The ML-estimated optical dielectric constant of La<sub>1.85</sub>C<sub>0.15</sub>O<sub>3</sub> is close to 3.71.